Estimated by a model fitted to DFT

ML-estimated HSE06 run on α-quartz SiO2, Sr on Si's site next to interstitial F finished: neutral binding energy = 2.3 eV
ML-HSE06 run on zinc-blende InP, 1NN complex of the B_In substitutional defect with the P-on-In substitution (remark: shallow levels aren't counted) finished: ε(+2/+1) measured down from the conduction band edge = 0.45 eV